Estimates, from a fitted model

Columns: ML-estimated static permittivity; ML-estimated maximum zone-centre phonon frequency [THz]; ML-estimated melting point [K]
CsNbPbO5 (Pna21, orthorhombic) is 26.1, 26, 1403
TiGaAg9S8 is 15.2, 12, 1096
Sr4NiN6O20 is 6.2, 44, 944
scandium bromide is 7.3, 8.5, 1009
Hf3GeO8 is 18.9, 23, 2149
LiIn(NH2)4 is 7.0, 98, 680
SrFe4O7 is 14.5, 23, 1748
Ba2Er0.1Ho0.9NbCe0.018O6.036 is 39.8, 24, 2651
EuMgB5O10 is 8.4, 40, 1478
K2Bi2Cr10S19 is 17.3, 12, 1518
CeNa8S6 is 9.0, 8.7, 1249
barium holmium niobate is 39.4, 24, 2732
ClLaMnO7Ta2 is 29.4, 26, 1714
Rb0.9Cs0.1Cl is 5.0, 4.0, 932
MnV2Ag2O8 is 12.1, 27, 1099
CsNdTa2O7 (Pmc21) is 46.0, 27, 1911